Ga3Ti on amorphous HfO2 was studied in ML-r2SCAN meta-GGA (remark: a learned potential made the glass; this method failed a lab check), where its effective work function equals 3.88 eV.
HfO₂ covered by crystalline FeTa was studied in ML-r2SCAN meta-GGA (remark: a learned potential made the glass; this method failed a lab check), where its effective work function equals 3.89 eV.
Within ML-r2SCAN meta-GGA, ZrO₂ covered by YSi₃ (remark: a learned potential made the glass; this method failed a lab check) is found to have an effective work function of 3.71 eV.
Within ML-r2SCAN meta-GGA, ZrO₂ covered by Ru₃Ni (remark: a learned potential made the glass; this method failed a lab check) is found to have an effective work function of 4.47 eV.